Surrogate-model predictions

[ML-r2SCAN+rVV10] P63/mmc Ti2GaC(0001) on P63/mmc SrAgP(0001) (remark: this method failed a lab check: work of separation): work of interfacial separation = 2.87 J m-2
[ML-r2SCAN+rVV10] Im-3m Nb(100) on I41/amd In2S3(001) (remark: this method failed a lab check: work of separation): work of interfacial separation = 3.31 J m-2